Surrogate-model predictions (not first-principles results).

* TiPdPtCu (space group I-4m2): ML-r²SCAN root mean square (RMS) electron velocity on the Fermi surface 5.1 ×10⁵ m/s
* PbY4S6 (space group Cmcm): ML-r2SCAN+rVV10 root mean square (RMS) electron velocity on the Fermi surface 5.5 ×10⁵ m/s
* Ga3Mn3Al2 (space group R3m): ML-r²SCAN root mean square (RMS) electron velocity on the Fermi surface 3.7 ×10⁵ m/s
* ScZr2Te4 (space group C2/m): ML-r²SCAN root mean square (RMS) electron velocity on the Fermi surface 3.2 ×10⁵ m/s
* Nb5PtGa6 (space group Immm): ML-r²SCAN root mean square (RMS) electron velocity on the Fermi surface 4.4 ×10⁵ m/s
* Ta4PtC2 (space group Cmcm): ML-r²SCAN root mean square (RMS) electron velocity on the Fermi surface 4.0 ×10⁵ m/s
* Pt5Ga2Ge (space group P-4n2): ML-r²SCAN root mean square (RMS) electron velocity on the Fermi surface 5.2 ×10⁵ m/s
* La6BiAl5 (space group Cmmm): ML-r²SCAN root mean square (RMS) electron velocity on the Fermi surface 4.5 ×10⁵ m/s
* La2TiFe4Ge3 (space group P-4m2): ML-r²SCAN root mean square (RMS) electron velocity on the Fermi surface 1.9 ×10⁵ m/s
* ZnGe4 (space group I4/mmm): ML-r²SCAN root mean square (RMS) electron velocity on the Fermi surface 9 ×10⁵ m/s
* Ti3Tc3Co (space group Cmcm): ML-r²SCAN root mean square (RMS) electron velocity on the Fermi surface 3.5 ×10⁵ m/s
* CoB6IrOs (space group Imm2): ML-r²SCAN root mean square (RMS) electron velocity on the Fermi surface 4.5 ×10⁵ m/s
* Li2Nb3Ni2 (space group Cmmm): ML-r²SCAN root mean square (RMS) electron velocity on the Fermi surface 4.1 ×10⁵ m/s
* Y8CuZn3 (space group P6_3mc): ML-r²SCAN root mean square (RMS) electron velocity on the Fermi surface 1.7 ×10⁵ m/s
* Rh4PtBi2 (space group P4/mmm): ML-r²SCAN root mean square (RMS) electron velocity on the Fermi surface 3.5 ×10⁵ m/s
* Sr3Ti2N2 (space group P2_1/m): ML-r2SCAN+rVV10 root mean square (RMS) electron velocity on the Fermi surface 3.0 ×10⁵ m/s
* Ba3Ca2TiAg3 (space group C2/m): ML-r²SCAN root mean square (RMS) electron velocity on the Fermi surface 2.2 ×10⁵ m/s
* Y2Fe2In2Zn (space group P2_1/c): ML-r²SCAN root mean square (RMS) electron velocity on the Fermi surface 2.8 ×10⁵ m/s
* Ni3Pd (space group I4/mmm): ML-r²SCAN root mean square (RMS) electron velocity on the Fermi surface 4.0 ×10⁵ m/s
* Ti6Mo2C7 (space group C2/m): ML-r²SCAN root mean square (RMS) electron velocity on the Fermi surface 3.5 ×10⁵ m/s
* Hf6Sc4Ta6Ti5Al13 (space group P4mm): ML-r²SCAN root mean square (RMS) electron velocity on the Fermi surface 2.4 ×10⁵ m/s
* Si3NZn3 (space group P2_1/m): ML-r²SCAN root mean square (RMS) electron velocity on the Fermi surface 7.4 ×10⁵ m/s
* RhMnCo2 (space group P4/mmm): ML-r²SCAN root mean square (RMS) electron velocity on the Fermi surface 4.7 ×10⁵ m/s
* Sr2WPt3Rh4 (space group P-4m2): ML-r²SCAN root mean square (RMS) electron velocity on the Fermi surface 3.6 ×10⁵ m/s